Machine-learning estimates, not calculations

Mn₂Au(110) on KYS₂(0001) by ML-predicted r2SCAN+rVV10 (remark: this method failed a lab check: work of separation) => work of separation 0.25 J/m²
V₂C(010) on Ni₂In₃(101̄0) by ML-predicted r2SCAN+rVV10 => work of separation 3.62 J/m²
NiAs(101̄1) on Fe(111) by ML-predicted r2SCAN+rVV10 => work of separation 3.61 J/m²
In(101) on WSi₂(110) by ML-predicted r2SCAN+rVV10 => work of separation 1.85 J/m²
Ta₅N₆(0001) on ZrGe₂(010) by ML-predicted r2SCAN+rVV10 => work of separation 2.94 J/m²
YbIn(100) on K(111) by ML-predicted r2SCAN+rVV10 => work of separation 0.98 J/m²
Fe(100) on Hf(0001) by ML-predicted r2SCAN+rVV10 => work of separation 5.09 J/m²
Ti₄O₅(100) on FeAl₆(100) by ML-predicted r2SCAN+rVV10 => work of separation 2.29 J/m²
PbBr₂(100) on K₂UO₄(001) by ML-predicted r2SCAN+rVV10 => work of separation 0.26 J/m²
P63/mmc WB2(10-12) on P4/mmm BaNb4O6(001) by ML-predicted r2SCAN+rVV10 => work of separation 2.15 J/m²
Sr(001)/B-ended ZrB₂(0001) interface by ML-predicted r2SCAN+rVV10 (remark: this method has passed no lab check, and failed one on pairs that react) => work of separation 3.03 J/m²
Al(110) on Rb₂PtC₂(101̄0) by ML-predicted r2SCAN+rVV10 (remark: this method failed a lab check: work of separation) => work of separation 0.34 J/m²
RuAl₂(001) on CaGa₂As₂(101̄4) by ML-predicted r2SCAN+rVV10 => work of separation 1.45 J/m²
Ag(111) on C(110) (diamond structure) by ML-predicted r2SCAN+rVV10 (remark: this method failed its lab check) => work of separation 1.99 J/m²
Ru₅Si₃(010) on Cs₂PtC₂(112̄0) by ML-predicted r2SCAN+rVV10 (remark: this method failed a lab check: work of separation) => work of separation 1.14 J/m²
cubic PbTiO₃(100) on WO₃(001) by ML-predicted r2SCAN+rVV10 => work of separation 0.74 J/m²
FeNi(001) on CuBS₂(101) by ML-predicted r2SCAN+rVV10 (remark: this method failed a lab check: work of separation) => work of separation 2.68 J/m²
ScPt(110) on TlInTe₂(110) by ML-predicted r2SCAN+rVV10 (remark: this method failed a lab check: work of separation) => work of separation 1.53 J/m²
VH₂(111) on NaYS₂(0001) by ML-predicted r2SCAN+rVV10 (remark: this method failed a lab check: work of separation) => work of separation 0.3 J/m²
I4/mcm Co2B(101) on P63/mcm Hf5Ge3(0001) by ML-predicted r2SCAN+rVV10 => work of separation 3.72 J/m²
Bi(0001)/SrMoO₃(110) interface by ML-predicted r2SCAN+rVV10 (remark: this method has passed no lab check, and failed one on pairs that react) => work of separation 0.63 J/m²
Fm-3m Yb(110) on Pmmn Cu3Sn(100) by ML-predicted r2SCAN+rVV10 => work of separation 2.05 J/m²
P-421m AgYTe2(100) on P63/mmc MoSe2(0001) by ML-predicted r2SCAN+rVV10 => work of separation 0.2 J/m²
P63/mmc Co(10-10) on Im-3m W(100) by ML-predicted r2SCAN+rVV10 => work of separation 4.73 J/m²
PtCoO₂(011̄2) on TaS₃(102̄) by ML-predicted r2SCAN+rVV10 => work of separation 0.72 J/m²
BaAg₅(112̄1) on InTe(110) by ML-predicted r2SCAN+rVV10 => work of separation 1.25 J/m²
Co₂FeAl(111) on OsP₂(010) by ML-predicted r2SCAN+rVV10 (remark: this method failed a lab check: work of separation) => work of separation 3.51 J/m²
Pm-3m YZn(100) on R-3m B(01-12) by ML-predicted r2SCAN+rVV10 (remark: this method failed a lab check: work of separation) => work of separation 4.23 J/m²
Cu₂SiS₃(010) on CoO(100) by ML-predicted r2SCAN+rVV10 => work of separation 0.78 J/m²
ZrSiS(001) on Cu₂SiS₃(010) by ML-predicted r2SCAN+rVV10 (remark: this method failed a lab check: work of separation) => work of separation 0.54 J/m²
Ta₂C(0001) on ZnAs₂(100) by ML-predicted r2SCAN+rVV10 (remark: this method failed a lab check: work of separation) => work of separation 2.17 J/m²
MnAl(001) on MgBr₂(0001) by ML-predicted r2SCAN+rVV10 (remark: this method failed a lab check: work of separation) => work of separation 0.31 J/m²